Estimated by a model fitted to DFT

Within ML-predicted HSE06, a C_i interstitial beside lanthanum in place of one zirconium atom in HfZrO4 in Pc (an ordered alloy) (remark: shallow levels aren't counted) is found to have a ε(+3/0) above the valence band maximum of 3.19 eV. Within ML-HSE06, interstitial N adjacent to substitutional S on the Si site in 4H-SiC (remark: shallow levels aren't counted) is found to have a position of the 0/-1 level above the VBM of 2.71 eV. Within surrogate HSE06, Ge on Ti's site next to interstitial Cu in antiferrodistortive SrTiO3 is found to have a stabilization energy of the pair in Ge_Ti(0) + Cu_i(+3) → Ge_Ti–Cu_i(+3) of 0.16 eV. Within surrogate HSE06, the nearest-neighbour pair of Si on the La sublattice and the N_O substitutional defect in hexagonal La2O3 (remark: shallow levels aren't counted) is found to have a transition level above valence band (+6/+5) of 1.12 eV. Within estimated HSE06, As in place of one Sb atom next to an extra, interstitial Ni atom in zinc-blende GaSb is found to have a pair binding energy (As_Sb(0) + Ni_i(0) → As_Sb–Ni_i(0)) of 0.12 eV. Substitutional magnesium on the gallium sublattice paired with oxygen replacing a phosphorus atom in zinc-blende GaP in F-43m was studied in ML-HSE06 (remark: shallow levels aren't counted), where its 0/-1 level relative to the VBM equals 1.83 eV. The nearest-neighbour pair of Li on the Hf sublattice and C at a site normally held by O in monoclinic HfO2 was studied in ML-predicted HSE06, where its energy released by the reaction C_O(+1) + Li_Hf(-3) → C_O–Li_Hf(-2) equals 1.74 eV. Within estimated HSE06, N occupying one O site directly beside C occupying one O site in rock-salt MgO is found to have a binding energy of the complex formed via C_O(+4) + N_O(+1) → C_O–N_O(+5) of 2.92 eV. Diffusing W interstitials in the +3 charge state in ZnS (zinc-blende) was studied in surrogate HSE06, where its energy barrier for diffusion (excluding formation) equals 1.3 eV. C at a site normally held by Al and a single Cd atom replacing Al on neighbouring sites in α-Al2O3 was studied in ML-predicted HSE06 (remark: shallow levels aren't counted), where its CBM-referenced depth of ε(+1/0) equals 7.02 eV. The Ba_In-V_In complex in bixbyite In2O3 was studied in ML-predicted HSE06 (remark: shallow levels aren't counted), where its +1/0 level below the conduction band minimum equals 1.53 eV. Ca on Si's site next to F on O's site in ZrSiO4 in I41/amd was studied in ML-predicted HSE06 (remark: shallow levels aren't counted), where its (+1/-1) level measured from the valence band maximum equals 1.5 eV. A vacancy on the O sublattice with the Na-on-In substitution as its nearest neighbour in InGaZnO4 in P2/m (an ordered alloy) was studied in ML-predicted HSE06, where its binding energy of the neutral pair equals 5.25 eV. C_Se + V_Se complex carrying total charge 0 in ZnSe in F-43m (zinc-blende) was studied in ML-estimated r2SCAN, where its long-range migration barrier equals 2.03 eV. Within ML-estimated HSE06, Y on Sn's site next to interstitial Be in cassiterite (SnO2) is found to have a binding energy of the +1 complex of 1.3 eV. Within ML-estimated HSE06, La in place of one Ga atom paired with S substituting for As in CuAu-I ordered InGaAs2 in P-4m2 (an ordered alloy) is found to have an energy lowering upon pairing, La_Ga(0) + S_As(+1) → La_Ga–S_As(+1) of 0.32 eV.